{"formula": "BaO-terminated cubic perovskite-type BaSnO3(001) with a Sb(0001) overlayer", "xc": "ML-r²SCAN+rVV10 with HSE06 band edges", "electron barrier [eV]": 0.62}